Estimates for ideal, clean interfaces

Formula, Theory, Remark, Work of separation [J/m²]
hexagonal YSi₂(101̄1) with an orthorhombic RuB₂(110) overlayer, ML-predicted r²SCAN+rVV10, -, 2.44
t-HfO₂(101) with an α-Al(110) overlayer, ML-predicted r²SCAN+rVV10, this method failed a lab check: work of separation, 1.11
vacancy-ordered double perovskite Cs₂ZrCl₆(110) with a cubic CaS(100) overlayer, ML-predicted r²SCAN+rVV10, -, 0.18
Rh(111) on B-ended MgB2(0001) (aluminium diboride structure), ML-predicted r²SCAN+rVV10, "this method has passed no lab check, and failed one on pairs that react", 5.35
tetragonal TiAlN₂(110) [rock salt (100)] with a hexagonal YSi₂(101̄1) overlayer, ML-predicted r²SCAN+rVV10, -, 0.99
ReO3-type UO₃(110) with an orthorhombic YSi(111) overlayer, ML-predicted r²SCAN+rVV10, this method failed a lab check: work of separation, 2.22
orthorhombic GdScO₃(110) with a delafossite PtCoO₂(0001) overlayer, ML-predicted r²SCAN+rVV10, this method failed a lab check: work of separation, 2.63
orthorhombic YCuS₂(001) with a cubic Si(111) overlayer, ML-predicted r²SCAN+rVV10, -, 1.25
Re(0001) on TaSi₂(112̄1) (C40 type), ML-predicted r²SCAN+rVV10, "this method has passed no lab check, and failed one on pairs that react", 4.8
Cu(111) on RhSi(110) (FeSi type), ML-predicted r²SCAN+rVV10, "this method has passed no lab check, and failed one on pairs that react", 3.09
Fm-3m Fe3Si(110) on Fm-3m RbCl(110), ML-predicted r²SCAN+rVV10, this method failed a lab check: work of separation, 0.41
cubic KHgF₃(110) with a rhombohedral Sr₂NI(101̄4) overlayer, ML-predicted r²SCAN+rVV10, -, 1.4